Machine-learning estimates, not calculations

crystal & symmetry & case & method & remark & result \\
\hline
β-Si3N4 & - & nearest-neighbor pair of a vacant Si site and the N vacancy & ML-estimated HSE06 & - & binding energy (positive if they attract) (v_N(-1) + v_Si(-4) → v_N–v_Si(-5)) -0.39 eV \\
InGaZnO4 & P2/m & La on Ga's site next to P on O's site, an ordered alloy & estimated HSE06 & shallow levels aren't counted & thermodynamic charge transition level (+1/0) from the valence band 2.17 eV \\
zinc-blende ZnSe & - & Ge_Zn-P_Zn complex & surrogate HSE06 & - & binding energy (positive if they attract) (between neutral defects) 0.4 eV \\
cubic BAs & - & Ta_B-H_i pair & ML-estimated HSE06 & - & complex binding energy with E_F at the conduction band's bottom 0.74 eV \\
wurtzite AlN & - & first-neighbour pair formed by Si occupying one Al site and the P_N substitutional defect & ML-HSE06 & - & pair binding energy (P_N(+1) + Si_Al(+1) → P_N–Si_Al(+2)) -0.33 eV \\
zincite (ZnO) & - & single F interstitial directly beside a single Mn interstitial & ML-estimated HSE06 & - & equilibrium binding energy at the conduction band's bottom 0.55 eV \\
α-Al2O3 & R-3c & Sc on Al's site next to a vacancy of Al & estimated HSE06 & - & pair binding energy (Sc_Al(0) + v_Al(-2) → Sc_Al–v_Al(-2)) 0.52 eV \\
beta-Ga2O3 & C2/m & extra, interstitial N atom beside substitutional B on the Ga sublattice & ML-estimated HSE06 & - & reaction energy gain for B_Ga(+1) + N_i(+2) → B_Ga–N_i(+3) 1.22 eV \\
m-HfO2 & - & Sr on Hf's site next to interstitial Na & estimated HSE06 & - & binding energy of the +1 complex 0.34 eV \\
monoclinic ZrO2 & - & As on the Zr site paired with O replacing a Zr atom & ML-estimated HSE06 & shallow levels aren't counted & E_C − ε(-3/-5) 0.77 eV \\
bixbyite In2O3 & - & 1NN complex of one Mo atom in place of a host In atom with an interstitial Be atom & estimated HSE06 & shallow levels aren't counted & thermodynamic +5/+4 level above the valence band 1.07 eV \\
4H-SiC & - & nearest-neighbour configuration of Mn at an interstitial site and the B-on-Si substitution & ML-estimated HSE06 & - & binding energy (positive if they attract) (B_Si(-1) + Mn_i(+2) → B_Si–Mn_i(+1)) 2.43 eV \\